At the ML-r²SCAN+rVV10 with HSE06 band edges level, a B1 ErAs(100) contact to monoclinic Gd3BiO3(20-1) (remark: this method failed a lab check; 4f levels left out) shows a Schottky barrier Φ_p of -0.40 eV. According to ML-r²SCAN+rVV10 with HSE06 band edges, a hexagonal TaB2(0001) contact to cubic BaF2(111) (remark: this method failed a lab check) has a Schottky barrier Φ_p of 6.61 eV. According to ML-r²SCAN+rVV10 with HSE06 band edges, P6/mmm NbAu2(11-20) on F-43m GaP(110), fit 2 (remark: this method failed a lab check) has a Schottky barrier Φ_p of 1.03 eV. At the ML-r²SCAN+rVV10 with HSE06 band edges level, a hexagonal Nb5N6(10-10) contact to cubic CaO(100), lattice match 2 (remark: this method failed a lab check) shows a Schottky barrier Φ_p of 4.01 eV.